Surrogate-model predictions:

When Ga$_{\mathrm{i}}$ in BiGaO$_{3}$ (R$\bar{3}$, no. 148) (in the growth that favours it most) is calculated with ML-r2SCAN with HSE06 band edges (remark: further charges may be stable), the formation energy with Fermi level in mid gap is 2.67 eV.
When Te$_{\mathrm{Si}}$ in Ga$_{2}$SiTe (I$\bar{4}$2d, no. 122) (in the growth that favours it most) is calculated with ML-r2SCAN+rVV10 with HSE06 band edges (remark: further charges may be stable), the formation energy with Fermi level in mid gap is 1.32 eV.
We ran ML-r2SCAN with HSE06 band edges on N$_{\mathrm{O}}$ in TiSn$_{7}$O$_{16}$ (Immm, no. 71) (in the growth that favours it most) (remark: further charges may be stable) and found that its formation energy with Fermi level in mid gap is 2.77 eV.
We ran ML-r2SCAN with HSE06 band edges on F$_{\mathrm{O}}$ in barium tungstate (I4$_{1}$/a, no. 88) (in the growth that favours it most) (remark: further charges may be stable) and found that its formation energy with Fermi level in mid gap is 0.73 eV.
We ran ML-r2SCAN with HSE06 band edges on N$_{\mathrm{O}}$ in CsGaSiO$_{4}$ (P6$_{3}$, no. 173) (in the growth that favours it most) (remark: further charges may be stable) and found that its formation energy with Fermi level in mid gap is 2.36 eV.
We ran an ML model of the study of a defect (r2SCAN, against HSE06's band edges) on Se$_{\mathrm{As}}$ in AsIO$_{5}$ (Cc, no. 9) (remark: further charges may be stable) and found that its defect's formation energy in mid-gap, under the growth that favours it is 0.79 eV.
We ran ML-r2SCAN with HSE06 band edges on O vacancy in Ag2WO4 (Fddd) (in the growth that favours it most) (remark: further charges may be stable) and found that its formation energy with Fermi level in mid gap is 2.71 eV.
When N$_{\mathrm{Se}}$ in sodium selenide (Fm$\bar{3}$m, no. 225) (in the growth that favours it most) is calculated with ML-r2SCAN+rVV10 with HSE06 band edges (remark: further charges may be stable), the formation energy with Fermi level in mid gap is 2.60 eV.